A fitted model's guesses for materials that may not exist.

With ML-r²SCAN, we obtain for Ga4 Ir5 Ru1 (space group P4/mmm) a reflectance (450 nm) of 50.9 %.

With ML-r²SCAN, we obtain for La2 Rh6 Sr1 (space group P6/mmm) a density of 8.78 g/cm³.

Calculations on Cu2 Ir1 Sn1 Y4 (space group R-3m) with ML-r²SCAN yield a daylight through a 10 nm film of 33.3 %.

Calculations on a film of V3Sn(100) (Pm-3n) on GeTe(11-20) (R3m) with ML-r2SCAN+rVV10 with HSE06 band edges (remark: this method failed a lab check) yield a hole barrier of 0.08 eV.

With ML-r²SCAN, we obtain for As8 Bi5 C6 Zn2 Zr3 (space group P-6m2) an interband ε2 (0.75 eV) of 19.1.

Calculations on F6 Na1 Tl1 Zr1 (space group P-31c) with ML-r²SCAN yield a formation energy with spin-orbit coupling of -3.39 eV/atom.

Calculations on zirconium diphosphate (space group C2/m) with ML-r²SCAN yield a Young's modulus of 111 GPa.

Calculations on Li1 O4 Zr2 (space group C2/m) with ML-r2SCAN+U shifted to the HSE06 gap yield a refractive index at long wavelengths of 2.55.

Calculations on Ni6 P12 Y3 Zn1 (space group P-4m2) with ML-r²SCAN yield a permittivity at 633 nm (ε2) of 16.8.

Calculations on Mn1 Si3 Y2 (space group Imm2) with ML-r²SCAN yield a sunlight absorbed by an opaque piece of 49.4 %.

Calculations on As2 In2 Sr1 (space group R-3m) with ML-r2SCAN+rVV10 yield a vibrational free energy (100 K) of 17.4 meV/atom.

Calculations on MnSn2TaO8 (space group Cmmm) with ML-r2SCAN+U and HSE06 yield a total infrared intensity of 12906 km/mol.